an ML model of the study of a defect (r2SCAN, against HSE06's band edges) gives interstitial H in Ba3Ac2Si3O12 (P1) (remark: further charges may be stable) a defect formation energy E_f (EF at midgap, most favorable chemical potentials) of 0.94 eV.
ML-r2SCAN with HSE06 band edges predicts that C on O's site in In3AlO6 (R-3) (in the growth that favours it most) (remark: further charges may be stable) has a defect formation enthalpy with the Fermi energy at midgap of 3.92 eV.
ML-r2SCAN with HSE06 band edges predicts that Co on Al's site in Ca3AlP3 (Pnma) (in the growth that favours it most) (remark: further charges may be stable) has a defect formation enthalpy with the Fermi energy at midgap of 0.95 eV.
ML-r2SCAN with HSE06 band edges predicts that N on the O site in 1:2 ordered perovskite barium magnesium niobate (in the growth that favours it most) (remark: further charges may be stable) has a defect formation enthalpy with the Fermi energy at midgap of 1.66 eV.
ML-r2SCAN+rVV10 with HSE06 band edges predicts that interstitial H in K5Nb2O4Cl9 (Immm) (in the growth that favours it most) (remark: further charges may be stable) has a defect formation enthalpy with the Fermi energy at midgap of 0.76 eV.
ML-r2SCAN with HSE06 band edges gives Te on the S site in Cu3VS4 (P-43m) (in the growth that favours it most) (remark: further charges may be stable) a defect formation enthalpy with the Fermi energy at midgap of 0.36 eV.
ML-r2SCAN+rVV10 with HSE06 band edges predicts that a Sn-on-Y antisite in Y3CuSnSe7 (P63) (in the growth that favours it most) (remark: further charges may be stable) has a defect formation enthalpy with the Fermi energy at midgap of 0.55 eV.
ML-r2SCAN+rVV10 with HSE06 band edges predicts that the Hg vacancy in RbHg2InS4 (I222) (in the growth that favours it most) (remark: further charges may be stable) has a defect formation enthalpy with the Fermi energy at midgap of 1.31 eV.
ML-r2SCAN+rVV10 with HSE06 band edges predicts that interstitial H in LaBi3Se6 (P21/m) (in the growth that favours it most) (remark: further charges may be stable) has a defect formation enthalpy with the Fermi energy at midgap of 1.35 eV.
ML-r2SCAN+rVV10 with HSE06 band edges predicts that a N-on-P antisite in Al8N7P (F-43m) (in the growth that favours it most) (remark: further charges may be stable) has a defect formation enthalpy with the Fermi energy at midgap of 2.38 eV.
ML-r2SCAN+rVV10 with HSE06 band edges predicts that Br on the Se site in Ag2CdGeTeSe3 (Cm) (in the growth that favours it most) (remark: further charges may be stable) has a defect formation enthalpy with the Fermi energy at midgap of 0.76 eV.
an ML model of the study of a defect (r2SCAN+rVV10, against HSE06's band edges) gives Fe on the Ge site in PdGeS3 (C2/m) (remark: further charges may be stable) a defect formation energy E_f (EF at midgap, most favorable chemical potentials) of 1.30 eV.